Formula	Symmetry	System	Functional	Remark	Result
WMo₂S₆	P6̄m2, #187	-	ML-r2SCAN and r2SCAN+rVV10	-	static permittivity 10.7
single-layer PdS₂ contacted by Ti₃C₂Cl₂	-	-	ML-r2SCAN+rVV10	-	unrelaxed work of separation 0.25 J/m²
La₈NiMn₂N₈	C2/m, #12	-	ML-r2SCAN	-	plasma frequency 1.60 eV
Li₄ThSe₄	C2/m, #12	point defect O_Se	an ML model of the study of a defect (r2SCAN+rVV10, against HSE06's band edges)	further charges may be stable	defect's formation energy in mid-gap, under the growth that favours it 1.05 eV
KHfVF₆	P2₁2₁2, #18	-	ML-r2SCAN+U+rVV10	-	hole mass 20.0 m_e
Ca₃V₂O₈	R3̄m, #166	point defect Ce_Ca	ML-HSE06	further charges may be stable	transition level above valence band (0/-1) 4.86 eV
La2MgO4	I41/acd	-	ML-r2SCAN+rVV10	-	bulk modulus 137 GPa
K₂NdTbTe₄	P2/c, #13	-	ML-r2SCAN	-	energy of formation -1.68 eV per atom
single-layer Sb₂Te₃ contacted by Ta(111)	-	-	ML-r2SCAN+rVV10	-	unrelaxed work of separation 4.90 J/m²
Y impurity in Ta at T = 600 K	-	-	ML-r2SCAN	-	free energy of segregation to grain boundaries -0.96 eV
Ca₂CuSi(112̄0) surface	R3m, #160	-	ML-r2SCAN+rVV10	-	surface energy 0.83 J/m²
BaLa8Ti10Au	P4/m	-	ML-r2SCAN	-	estimated band gap 0.00 eV
LiMnFeGe(100) surface	F4̄3m, #216	-	ML-r2SCAN	-	work function 3.28 eV
ZnSiAsP(010) surface	Cc, #9	-	ML-r2SCAN	-	ionization potential 5.54 eV
InAlSb2	R3m	interstitial In	ML-r2SCAN with HSE06 band edges	further charges may be stable	transition level above valence band (+1/0) 1.11 eV
Sr₃AsAt₃	Pm3̄m, #221	point defect Ge_As, Δμ at the growth limit of lowest defect ΔH_f	ML-r2SCAN+rVV10 with HSE06 band edges	further charges may be stable	formation energy with Fermi level in mid gap 1.02 eV